| Formula | Space group | Theory | v_t [km s⁻¹] |
|---|---|---|---|
| intermetallic SrYZn4Ga6 | R-3m | ML-DFT-r2SCAN | 2.44 |